Predictions of a model fitted to DFT for materials that may not exist (not first-principles results):

We ran ML-r²SCAN on Au6 Ca1 In2 (#12) and found that its states at Fermi level is 0.285 per eV per atom.